{"compound": "Fr5HfInH2F14", "space_group": "No. 1", "method": "ML-r2SCAN shifted to the HSE06 gap", "zero-frequency electronic refractive index": 1.50}